ML-r2SCAN+rVV10 gives a-ZnO-Al2O3-In2O3 (molar ratio 63:19.9:17.1) (remark: a learned potential made the glass) a tensile modulus of 105 GPa.
ML-r2SCAN+rVV10 gives a-Si0.49B0.11N0.12H0.28 (ρ = 2.027 g/cm³) (remark: a learned potential made the glass) a tensile modulus of 83 GPa.
ML-r2SCAN+rVV10 gives a-ZnO-SiO2-SnO2-In2O3 (molar ratio 70.8:14.4:12.3:2.6) (remark: a learned potential made the glass) a tensile modulus of 97 GPa.
ML-r2SCAN+rVV10 gives a-Te57Ga23Sb20 (remark: a learned potential made the glass) a tensile modulus of 24.9 GPa.
ML-r2SCAN+rVV10 predicts that a-ZnO-Al2O3 (molar ratio 69.3:30.7) (remark: a learned potential made the glass) has a tensile modulus of 110 GPa.
ML-r²SCAN gives amorphous Co65Si24Nb11 (remark: a learned potential made the glass; the modulus is about 15% above a fully relaxed glass's) a tensile modulus of 181 GPa.
ML-r2SCAN+rVV10 gives amorphous W41Ta42Ti17 oxide (remark: a learned potential made the glass) a tensile modulus of 60 GPa.
ML-r²SCAN gives Fe64B18La18 metallic glass (remark: a learned potential made the glass; the modulus is about 15% above a fully relaxed glass's) a tensile modulus of 83 GPa.
ML-r2SCAN+rVV10 predicts that a-In2O3-SiO2-Al2O3 (molar ratio 78:16.5:5.5) (remark: a learned potential made the glass) has a tensile modulus of 106 GPa.
ML-r2SCAN+rVV10 predicts that a-In2O3-ZnO-P2O5-SnO2 (molar ratio 17.3:34.7:16:32) (remark: a learned potential made the glass) has a tensile modulus of 91 GPa.
ML-r2SCAN+rVV10 gives a-La2O3-HfO2-PbO-TeO2 (molar ratio 47.1:30.9:11.8:10.3) (remark: a learned potential made the glass) a tensile modulus of 79 GPa.
ML-r2SCAN+rVV10 predicts that a-C86B14 (ρ = 3.084 g/cm³) (remark: a learned potential made the glass) has a tensile modulus of 671 GPa.
ML-r2SCAN+rVV10 predicts that a-Ge49Se42Sb9 (remark: a learned potential made the glass) has a tensile modulus of 35.1 GPa.
ML-r²SCAN gives a-Cu45Si36P19 (remark: a learned potential made the glass; the modulus is about 15% above a fully relaxed glass's) a tensile modulus of 88 GPa.
ML-r2SCAN+rVV10 predicts that Ti metallic glass (ρ = 2.869 g/cm³) (remark: a learned potential made the glass) has a tensile modulus of 137 GPa.
ML-r2SCAN+rVV10 predicts that a-Al0.42Si0.38P0.2O1.75N0.09 (remark: a learned potential made the glass) has a tensile modulus of 85 GPa.
ML-r2SCAN+rVV10 gives a-HfO2-Al2O3-La2O3 (molar ratio 61.1:28.5:10.4) (remark: a learned potential made the glass) a tensile modulus of 132 GPa.
ML-r2SCAN+rVV10 gives a-Se76Sb15Si9 (remark: a learned potential made the glass) a tensile modulus of 14.9 GPa.
ML-r2SCAN+rVV10 predicts that a-Se61Sb24Te8Al7 (remark: a learned potential made the glass) has a tensile modulus of 20.1 GPa.
ML-r2SCAN+rVV10 predicts that a-HfO2-Ta2O5-La2O3 (molar ratio 90.1:6.6:3.3) (remark: a learned potential made the glass) has a tensile modulus of 139 GPa.
ML-r2SCAN+rVV10 gives a-B0.37N0.31H0.32 (ρ = 2.368 g/cm³) (remark: a learned potential made the glass) a tensile modulus of 273 GPa.
ML-r2SCAN+rVV10 gives amorphous Y65Al19Si16 oxide (remark: a learned potential made the glass) a tensile modulus of 111 GPa.
ML-r2SCAN+rVV10 gives amorphous Ge50Sb34Se16 (remark: a learned potential made the glass) a tensile modulus of 45.1 GPa.
ML-r²SCAN predicts that amorphous Ni61N14Pd20P5 (remark: a learned potential made the glass; the modulus is about 15% above a fully relaxed glass's) has a tensile modulus of 103 GPa.
ML-r2SCAN+rVV10 gives a-Se66Ge16S13Sb5 (remark: a learned potential made the glass) a tensile modulus of 13.2 GPa.
ML-r2SCAN+rVV10 gives a-B58Ni42 (ρ = 2.630 g/cm³) (remark: a learned potential made the glass) a tensile modulus of 274 GPa.
ML-r2SCAN+rVV10 gives a-SnO2-Bi2O3-HfO2 (molar ratio 70.4:11.7:17.9) (remark: a learned potential made the glass) a tensile modulus of 108 GPa.
ML-r²SCAN predicts that Co47B30Hf23 metallic glass (remark: a learned potential made the glass; the modulus is about 15% above a fully relaxed glass's) has a tensile modulus of 188 GPa.
ML-r2SCAN+rVV10 predicts that a-HfO2-Nb2O5-TiO2 (molar ratio 47.3:18.3:34.3) (remark: a learned potential made the glass) has a tensile modulus of 114 GPa.
ML-r2SCAN+rVV10 gives a-S41Se31Ge28 (remark: a learned potential made the glass) a tensile modulus of 13.1 GPa.
ML-r2SCAN+rVV10 gives a-TiO2-GeO2-ZrO2 (28 mol% GeO2 and 12 mol% ZrO2, balance TiO2) (remark: a learned potential made the glass) a tensile modulus of 103 GPa.
ML-r²SCAN predicts that Ti65B35 metallic glass (remark: a learned potential made the glass; the modulus is about 15% above a fully relaxed glass's) has a tensile modulus of 173 GPa.